Approximate values: calculated results with some random noise added.

Approximate hybrid DFT (HSE06) metastable transition level below conduction band (-1/-2) for the O-F pair (O_i–F_O) in hexagonal lanthanum oxide (P-3m1, trigonal) (remark: F_O–O_i(-1) has rearranged away from the named sites): about -0.02 eV.
With the approximate hybrid DFT (HSE06) functional, the metastable transition level below conduction band (+1/0) for O-site N in monoclinic zirconia works out to about 3.2 eV.
For the H-Al pair (H_i–Al_Si) in zircon-type hafnium silicate, approximate hybrid DFT (HSE06) gives the metastable transition level below conduction band (-1/-2) as about 3.1 eV.
The approximate hybrid DFT (HSE06) number for the metastable transition level below conduction band (0/-1) of the F-Sc pair (F_i–Sc_Si) in 4H-silicon carbide (P63mc, hexagonal) is 0.83 eV.
Method: approximate hybrid DFT (HSE06); property: metastable transition level below conduction band (+2/+1); structure: the Si-O pair (Si_B–O_N) in boron nitride (F-43m, cubic); value: 1.05 eV.
Applied to the F-Si pair (F_i–Si_C) in 4H-silicon carbide, approximate hybrid DFT (HSE06) gives the metastable transition level below conduction band (+3/+2) as about 1.96 eV.
The entry for the vacancy-La pair (V_O–La_Hf) in ferroelectric orthorhombic hafnium oxide records the approximate hybrid DFT (HSE06) metastable transition level below conduction band (-1/-2) as about 0.7 eV.
According to approximate hybrid DFT (HSE06), the metastable transition level below conduction band (+2/+1) for the P-C pair (P_Si–C_O) in low quartz (silica) equals 7.65 eV.
With the approximate hybrid DFT (HSE06) functional, the metastable transition level below conduction band (+2/+1) for the vacancy-P pair (V_O–P_Si) in zircon (ZrSiO4) works out to 4.26 eV.
For a system consisting of a Cd vacancy in zinc blende cadmium telluride (F-43m, cubic), the approximate hybrid DFT (HSE06) metastable transition level below conduction band (0/-1) is 0.71 eV.
For a system consisting of the vacancy-Si pair (V_Zr–Si_Zr) in monoclinic zirconia (P21/c, monoclinic) (remark: Si_Zr–v_Zr(-4) may not be converged), the approximate hybrid DFT (HSE06) metastable transition level below conduction band (-3/-4) is 3.75 eV.
Approximate hybrid DFT (HSE06) predicts the metastable transition level below conduction band (+5/+4) for N on O's site next to a vacancy of O in HfO2 (Pca21) (remark: N_O–v_O(+5) may not be converged; a level of N_O–v_O may be missing) to be about 4.82 eV.
Modelling the Si-O pair (Si_B–O_N) in boron nitride (F-43m, cubic) with approximate hybrid DFT (HSE06), one finds that the metastable transition level below conduction band (+2/+1) is 0.97 eV.
As for the H-N pair (H_i–N_O) in cubic yttrium oxide, the metastable transition level below conduction band (+1/0) with approximate hybrid DFT (HSE06) comes out at 4.5 eV.
With exchange and correlation described by approximate hybrid DFT (HSE06), the metastable transition level below conduction band (+3/+2) for the Mg-C pair (Mg_Hf–C_O) in monoclinic hafnium oxide (P21/c, monoclinic) is 3.94 eV.
System: the H-vacancy pair (H_i–V_Ti) in tetragonal strontium titanate (remark: sensitive to the host's soft mode; the perfect host can distort, which the reference lacks; the host may rearrange around v_Ti–H_i(+1); the host may rearrange around v_Ti–H_i(0)); functional: approximate hybrid DFT (HSE06); metastable transition level below conduction band (+1/0): 2.17 eV.
For Cl on O's site next to Nb on Zr's site in monoclinic ZrO2 (P21/c), the metastable transition level below conduction band (+4/+3) at the approximate hybrid DFT (HSE06) level of theory is 4.5 eV.
